{"formula": "(001) KMgInS3 surface", "sg": "Cmcm", "case": "from the bulk band edges", "xc": "ML-r2SCAN+rVV10", "valence band maximum below the vacuum level [eV]": 5.84}
{"formula": "(20-1) Ge2B2O7 surface", "sg": "C2/m", "case": "from the bulk band edges", "xc": "ML-r²SCAN", "valence band maximum below the vacuum level [eV]": 8.55}